Compound & Symmetry & Case & Theory & Depth of the deepest CTL from the closest band edge [eV] \\
\hline
Li2FrCl3 & Pbcn & Cu_i defect & ML-r²SCAN, against HSE06's band edges & 1.7 \\
Ba3Te2O9 & P6_3/mmc & Sb_Te defect & ML-r²SCAN, against HSE06's band edges & 1.2 \\
chalcopyrite CuBS2 & - & P_S defect & ML-r²SCAN, against HSE06's band edges & 1.0 \\
Ga7Te10 & R32 & Zn_Ga defect & ML-r²SCAN+rVV10, against HSE06's band edges & 0.42 \\
kesterite SnBeCu2Se4 & - & P_i defect & ML-r²SCAN, against HSE06's band edges & 0.49 \\
Sn3Zn3Cu6Se4S8 & Cm & H_i defect & ML-r²SCAN, against HSE06's band edges & 0.19 \\
KTl7U2O10 & Pm & N on O's site & ML-r²SCAN, against HSE06's band edges & 0.7 \\
Cr2SnRhAu2S6 & C2/m & interstitial Al & ML-r²SCAN+rVV10, against HSE06's band edges & 0.40 \\
BaPdSe2O6 & C2/c & As_Se defect & ML-r²SCAN, against HSE06's band edges & 1.5 \\
ZnCdAsI & Pna2_1 & Cu_Zn defect & ML-r²SCAN+rVV10, against HSE06's band edges & 0.8 \\
MnAg2GeTe2Se2 & C2 & Cl_i defect & ML-r²SCAN+rVV10, against HSE06's band edges & 0.35 \\
Cu2ZnSiTe2Se2 & C2 & Ge on Se's site & ML-r²SCAN, against HSE06's band edges & 0.5 \\
Zn3TeS2 & Cc & Br_S defect & ML-r²SCAN, against HSE06's band edges & 0.36 \\
CdMgGe2As4 & I-4 & Ag_i defect & ML-r²SCAN+rVV10, against HSE06's band edges & 0.14 \\
Zr3O3N2 & Cmcm & Sr_Zr defect & ML-r²SCAN, against HSE06's band edges & 1.5 \\
orthorhombic silver thiogallate & - & Pd_i defect & ML-r²SCAN, against HSE06's band edges & 0.8 \\